ML-r²SCAN gives Hf₂PdPt₂ (#12) an interband ε2 at 1 eV of 28.4. ML-r²SCAN predicts that Au₅Zr₆Sb (#71) has an interband ε2 at 1 eV of 35.3. ML-r²SCAN predicts that Rh₃LaSb₂ (#12) has an interband ε2 at 1 eV of 33.0. ML-r²SCAN gives CuTi₄B₂ (#63) an interband ε2 at 1 eV of 34.7. ML-r²SCAN gives Al₃FeTc₂ (#47) an interband ε2 at 1 eV of 40.6. ML-r²SCAN gives Ga₂Zr (#191) an interband ε2 at 1 eV of 35.2. ML-r²SCAN gives Sn₂YLaGe (#107) an interband ε2 at 1 eV of 36.8. ML-r²SCAN gives BaCa4Mg11Pt12 (P4/mmm) an interband ε2 at 1 eV of 41.6. ML-r²SCAN predicts that Hf₆Be₂Cu₅PRh₁₃ (#127) has an interband ε2 at 1 eV of 29.9. ML-r²SCAN gives Sn₅Ca (#65) an interband ε2 at 1 eV of 79. ML-r²SCAN gives Sr2Mg3AlSn4 (P-4m2) an interband ε2 at 1 eV of 9.1. ML-r²SCAN predicts that Pd₂NTe₃ (#57) has an interband ε2 at 1 eV of 26.2.